# A fitted model's guesses (not first-principles results)

With ML-r²SCAN, we obtain for a-SiO2/a-HfO2 (oxide layer: 50% La + 50% Ra) (remark: a learned potential made the glass; this method failed a lab check; the HfO2 is largely crystalline) a ΔVt of -0.92 V. With ML-r²SCAN, we obtain for Th2TaIr5O2 (I4/mmm) a K_0 of 220 GPa. Calculations on Ta on Ag's site in BaAgScSe2S (Cmcm) with an ML model of the study of a defect (r2SCAN, against HSE06's band edges) (remark: further charges may be stable) yield a defect formation energy E_f (E_F at midgap, most favorable chemical potentials) of 2.9 eV. With ML-r²SCAN, we obtain for K3La2N2 (R-3m) a K_0 of 15 GPa. With ML-r²SCAN, we obtain for TiSe/Si (001) an interfacial energy of 1.2 J m⁻². Calculations on the monoclinic As2Te3 (001)/rhombohedral Al2O3 (0001) interface with ML-r2SCAN+rVV10 with HSE06 band edges yield an E_v(As2Te3) - E_v(Al2O3) of 2.3 eV. Calculations on melt-quenched amorphous Al0.55Si0.3Hf0.08Ge0.07O1.72 with ML-r2SCAN+rVV10 (remark: a learned potential made the glass) yield a mass density (ρ) of 3.5 g/cm3. Calculations on YBiGa3 (Cmcm) with ML-r²SCAN yield an ω_p of 4.3 eV.